However they are worded, all statements below give machine-learned estimates of the named method's results, not calculations or measurements. Some random noise has been added.

System: Mn on C's site next to S on C's site in cubic diamond (C); functional: ML-estimated DFT-HSE06; binding energy (positive if they attract) (between neutral defects): about 5.2 eV.
The binding energy Eb for neutral defects (energy released on pairing) for C on Ge's site next to Sb on Ge's site in rutile GeO2 (P42/mnm), according to ML-estimated DFT-HSE06, is about 0.95 eV.
With exchange and correlation described by ML-estimated DFT-HSE06, the binding energy (positive if they attract) (between neutral defects) for a vacancy of Cd next to interstitial Pt in zinc-blende CdTe (F-43m) is 2.8 eV.
We report the ML-estimated DFT-HSE06 neutral-pair binding energy (positive when the pair is more stable than its separate neutral parts) for one W atom in place of a host Mo atom directly beside a single Pt adatom in 1L-MoSe$_{2}$ as 1.16 eV.
The association energy (neutral pair from neutral constituents, positive = bound) that ML-estimated DFT-HSE06 assigns to a vacancy of Cu next to Zn on Cu's site in Cu2O (Pn-3m) is 2.4 eV.
For a pair made of lanthanum incorporated on the silicon sublattice and an interstitial vanadium atom in β-Si3N4, the binding energy (positive if they attract) (between neutral defects) at the ML-estimated DFT-HSE06 level of theory is 4.7 eV.
